At the ML-RPBE level, the (0001) surface of CaUC2 (R-3m) shows a RPBE-calculated oxygen adsorption energy ΔE_O* of -1.71 eV. At the ML model of a dielectric-dependent hybrid + spin-orbit coupling level, SrHf0.5Ti0.5O3/CaSnO3 on SrTiO3(001) (remark: this method failed a lab check) shows a valence band offset (SrHf0.5Ti0.5O3 relative to CaSnO3) of 0.61 eV.